Neural-network predictions for materials that may not exist (not simulated directly):

ML-DFT-r2SCAN gives full-Heusler SnZrNi2 a reflectance at a wavelength of 650 nm of 42.5 %.
ML-DFT-r2SCAN predicts that NbIr2 (space group P-3m1) has a reflectance at a wavelength of 650 nm of 58.6 %.
ML-DFT-r2SCAN predicts that Ca4Ni13C4 (space group Cmmm) has a reflectance at a wavelength of 650 nm of 54.2 %.
ML-DFT-r2SCAN gives tetragonal SnInCu2Dy (space group P4/nmm) a reflectance at a wavelength of 650 nm of 49.8 %.
ML-DFT-r2SCAN predicts that cubic IrNi3Sc4 (space group Im-3m) has a reflectance at a wavelength of 650 nm of 47.0 %.
ML-DFT-r2SCAN gives Al2Pd2Ge (space group C2/c) a reflectance at a wavelength of 650 nm of 59.8 %.
ML-DFT-r2SCAN predicts that cubic Zn17Tl7Tm2Y21 (space group Fm-3m) has a reflectance at a wavelength of 650 nm of 54.9 %.
ML-DFT-r2SCAN gives orthorhombic Au10LaSr (space group Pmmm) a reflectance at a wavelength of 650 nm of 62.6 %.
ML-DFT-r2SCAN gives tetragonal GaZn4Pt5 (space group P4/mmm) a reflectance at a wavelength of 650 nm of 59.1 %.
ML-DFT-r2SCAN gives YSb2 (space group Cmcm) a reflectance at a wavelength of 650 nm of 50.9 %.
ML-DFT-r2SCAN gives tetragonal Sr3Mg2Zn3P6Pt5 (space group P-42m) a reflectance at a wavelength of 650 nm of 35.6 %.
ML-DFT-r2SCAN predicts that orthorhombic Pt2RhCo2Ca2B4 (space group Fmmm) has a reflectance at a wavelength of 650 nm of 52.7 %.
ML-DFT-r2SCAN gives Ti2IrMg (space group I4/mmm) a reflectance at a wavelength of 650 nm of 55.2 %.
ML-DFT-r2SCAN predicts that trigonal In9Ge2Pt16Rh3 (space group P3m1) has a reflectance at a wavelength of 650 nm of 60.0 %.
ML-DFT-r2SCAN gives rhombohedral Cr2CAs (space group R-3m) a reflectance at a wavelength of 650 nm of 55.7 %.
ML-DFT-r2SCAN predicts that hexagonal ZnIr2B (space group P63/mmc) has a reflectance at a wavelength of 650 nm of 48.7 %.
ML-r2SCAN+rVV10 gives hexagonal Sn3TaTe4S4 (space group P-6m2) a reflectance at a wavelength of 650 nm of 35.7 %.
ML-DFT-r2SCAN predicts that tetragonal AgZn7Al4Zr6 (space group P-42m) has a reflectance at a wavelength of 650 nm of 54.0 %.
ML-DFT-r2SCAN predicts that hexagonal Cu4AlEr3Ge4 (space group P-6m2) has a reflectance at a wavelength of 650 nm of 51.7 %.
ML-DFT-r2SCAN predicts that orthorhombic SnNi23Ga11Ba6 (space group Fdd2) has a reflectance at a wavelength of 650 nm of 58.0 %.
ML-DFT-r2SCAN gives hexagonal Hf3ErB8 (space group P6/mmm) a reflectance at a wavelength of 650 nm of 42.4 %.
ML-DFT-r2SCAN predicts that La8Co2Ir (space group C2/m) has a reflectance at a wavelength of 650 nm of 59.5 %.
ML-DFT-r2SCAN gives Sr3Cu3Zn2 (space group Cmcm) a reflectance at a wavelength of 650 nm of 68.4 %.
ML-DFT-r2SCAN gives trigonal Au2Pd2ScY2 (space group P-31m) a reflectance at a wavelength of 650 nm of 54.8 %.